Properties predicted by machine learning for known or invented materials.

FeAsO2At (P21/m, no. 11); ML-r²SCAN+rVV10; hole mass: 1.04 m_e
InF (Fm-3m); ML-DFT-HSE06; electronic permittivity: 5.72